Estimated by a model fitted to DFT

{"formula": "bixbyite diindium trioxide", "sg": "Ia-3", "case": "S-Lu pair (S_O–Lu_In)", "xc": "ML-predicted HSE", "pair binding energy for neutral pair from neutral constituents (energy cost of separating the pair) [eV]": -0.22}
{"formula": "cuprite red copper oxide", "case": "Sn-S pair (Sn_Cu–S_O)", "xc": "surrogate HSE", "remark": "shallow levels aren't counted", "(+/0) defect level above the top of the valence band [eV]": 1.54}
{"formula": "wurtzite aluminium nitride", "case": "diffusion of interstitial Ti, +4 charge state", "xc": "ML-predicted HSE", "migration barrier [eV]": 2.13}
{"formula": "monoclinic hafnium(IV) oxide", "sg": "P21/c", "case": "Be-O pair (Be_i–O_Hf)", "xc": "estimated HSE", "pair binding energy for (O_Hf-Be_i)^{3+} from O_Hf^{+} + Be_i^{2+} (energy cost of separating the pair) [eV]": 0.65}
{"formula": "α-aluminum(III) oxide", "case": "vacancy-Ba pair (V_Al–Ba_Al)", "xc": "ML-predicted HSE", "pair binding energy for (Ba_Al-V_Al)^{2+} from Ba_Al^{+} + V_Al^{+} (energy cost of separating the pair) [eV]": 2.8}
{"formula": "YOF", "sg": "R-3m", "case": "Sn migration by the interstitial mechanism, rhombohedral, charge 0", "xc": "ML-predicted r²SCAN", "migration barrier [eV]": 1.36}
{"formula": "cubic Y2O3", "sg": "Ia-3", "case": "Se on O's site next to interstitial Ni", "xc": "surrogate HSE", "remark": "shallow levels aren't counted", "(-/2-) defect level above the top of the valence band [eV]": 5.45}
{"formula": "CuAu-I ordered InGaAs2", "sg": "P-4m2", "case": "C on Ga's site next to I on As's site, an ordered alloy", "xc": "ML-estimated HSE", "remark": "shallow levels aren't counted", "(2+/+) defect level above the top of the valence band [eV]": 0.27}